Estimates for ideal, clean interfaces

Pm-3m TmIn3(111) on Fm-3m NbC(100) by ML-estimated r²SCAN+rVV10 → work of separation 1.6 J/m²
Pm-3m HfRu(111) on Fd-3m Pd13Te3(111) by ML-estimated r²SCAN+rVV10 → work of separation 4.9 J/m²